Estimates, from a fitted model

# ML-estimated band gap [eV]; ML-estimated high-frequency permittivity; ML-estimated formation enthalpy [eV/atom]; ML-estimated volume per atom [Å³ per atom]; ML-estimated compression modulus [GPa]
K1 O4 Ta1 Zn1: 4.5, 3.23, -2.60, 15.28, 65
KGdS4: 2.4, 5.7, -1.45, 23.9, 43.1
WO2.6Br0.4: 2.5, 5.1, -2.02, 15.11, 84
F1 Fe1 Se1 V1: 0.80, 8.1, -1.40, 14.55, 68
Y0.95La0.05K3Se3: 2.7, 3.94, -1.69, 32.8, 24.8
HgCr2S3.92Se0.08 (Fd-3m): 1.3, 8.3, -0.75, 19.13, 93
K4(HfSe5)3: 1.9, 6.4, -1.10, 28.0, 24.7
GaAs0.9Bi0.1: 0.8, 12.6, -0.36, 23.4, 73
Cu2 O4 Rb1 V1: 1.6, 4.57, -1.70, 14.71, 62
Sr1.95Ca0.05NiWO6: 3.2, 4.29, -2.62, 12.23, 153
SrTa2Nb2O11: 3.5, 4.61, -3.09, 13.57, 133
Al2 Mg1 Te4: 2.7, 6.5, -0.75, 31.3, 32.2
Sr0.05Ca0.95SnN2 (R-3m): 2.3, 6.3, -0.68, 12.96, 147
VTe0.94Ge0.06O4: 1.9, 4.87, -1.83, 12.91, 66
Ga1 K6 Na3 Sb4: 0.9, 6.5, -0.55, 34.9, 19.0
Cs2In0.06Sn0.95I5.94: 1.2, 4.66, -1.07, 44.4, 10.4